# Estimates from a network trained on simulations for materials that may not exist (not first-principles results)

Y on Sr's site in Sr2GeO4 (Pna21) (in the growth that favours it most) was studied in ML-r2SCAN with HSE06 band edges (remark: further charges may be stable), where its formation energy E_f of the defect with charge +1 for a Fermi level at the top of the valence band equals -3.1 eV.
Within ML-r2SCAN with HSE06 band edges, sulfur-site chlorine in orthorhombic Ag2PtS4Sr (I222) (in the growth that favours it most) (remark: further charges may be stable) is found to have a formation energy E_f of the defect with charge +1 for a Fermi level at the top of the valence band of 1.4 eV.